These calculated values have been blurred a little, so none is exact

Compound & Symmetry & System & Theory & Remark & Result \\
\hline
m-hafnium dioxide & - & carbon–vacancy complex (C_O–V_O) & approximate hybrid DFT (HSE06) & - & binding energy (positive if bound) for neutral pair from neutral constituents 4.12 eV \\
wurtzite GaN & P63mc & C on N's site next to Li on Ga's site & approximate hybrid DFT (HSE06) & C_N–Li_Ga(+5) can rearrange into a lower defect; C_N–Li_Ga(+5) may not be converged; C_N–Li_Ga can rearrange into a lower defect; the host may rearrange around C_N(+3) & binding energy (positive if bound) for Fermi energy at the valence band edge 6.11 eV \\
alpha-aluminium oxide & - & gallium–zirconium complex (Ga_Al–Zr_Al) & approximate hybrid DFT (HSE06) & - & binding energy (positive if bound) for Fermi energy at mid-gap -0.23 eV \\
HZO & Pc, No. 7 & aluminum–tungsten complex (Al_Hf–W_Hf), ordered alloy phase & approximate hybrid DFT (HSE06) & some electrons of Al_Hf–W_Hf(-5) may be the host's own; Al_Hf–W_Hf(-5) may not be converged; some electrons of W_Hf(-4) may be the host's own & binding energy (positive if bound) for Al_Hf′ + W_Hf′′′′ → (Al_Hf–W_Hf)′′′′′ -0.18 eV \\